Estimates, from a fitted model

ML-estimated band gap [electronvolts]
Ce2N2S, 1.83
AlLaS0.03O2.97, 5.56
CeFe2SbSe2O4, 1.22
NaLa0.95Nd0.05Se2, 2.92
Cs2SnCl3Br3, 3.52
Cs4Pd2CoI2Br8, 1.40
C8H8Cl0.2N1.8O (P-1), 2.74
Rb2In3CuSe6, 1.59
Ag2GeSe0.4S2.6, 1.82
Al2P3Ag3O12, 4.33
K2Bi2MnSe5, 0.87
YbTeP, 0.54
SbO0.8Se0.2Cl, 2.63
K2In2TeS3, 2.64
Ba2CuSi3, 0.35
EuV2Lu0.9Nd0.1S8, 1.22
BaCl1.95Br0.05, 7.72
Sr2EuCl7, 3.51
H3Al2PO6, 7.49
KIn0.9Fe0.1O2, 2.89
RbLaSnS4, 2.81
Zn1.8Cd1.2P2, 1.04
Na0.95Li0.05SrP, 1.74
Ca4SnP4, 1.26
Cs5RbZn2P2S10, 3.49
Sr3Sn1.86Bi1.14Se8, 1.25
K2Mn2Te3, 1.86
MgZnCd2Se4, 2.45
HfGeSe3, 1.12
BaEuNO5, 2.93
ZnInGaSe2Te2 (P1), 1.77
Na0.06Li1.94CO3, 7.14